According to ML-r2SCAN meta-GGA, triclinic Zn5Si6Rh4C10 (P1) has a ΔE_f of -0.06 eV per atom.

At the ML-r2SCAN+rVV10 level, SrMoO4 (101) grown on CaNb2O4 (011) (remark: this method failed a lab check) shows a work of interfacial separation of 1.32 J/m².

According to ML-HSE06 + spin-orbit coupling, In0.5625Ga0.4375As/In0.25Ga0.75As on GaSb(001) (remark: this method failed a lab check) has a valence band discontinuity ΔE_v (positive if higher in In0.5625Ga0.4375As) of -0.11 eV.

At the ML-r2SCAN meta-GGA level, hexagonal ZnTi3 (P6_3/mmc) shows a resistivity ρ at 300 K of 68 μΩ-cm.

According to ML-r2SCAN meta-GGA, rhombohedral AlAgO2 (R-3m) has an electronic part of the relative permittivity (ε_el) of 5.43.

At the ML-r2SCAN meta-GGA level, Ge9O3N10 (P21/m) shows a ΔE_f of -0.45 eV per atom.

According to ML-r2SCAN meta-GGA, trigonal Al2Li4PoSeS6 (P3m1) has a ΔE_f of -1.17 eV per atom.

According to ML-r2SCAN with HSE06 band edges, Mo_Zn in monoclinic MoZn6Sc2N8 (C2/c) (remark: further charges may be stable) has a (-/0) defect level above the top of the valence band of 2.22 eV.